Values estimated by a neural network for real and hypothetical materials:

Within ML-RPBE, the Zr2(CN2)N2 (10-11) surface (P-3m1, No. 164) is found to have an E_ad of H using RPBE of 0.54 eV.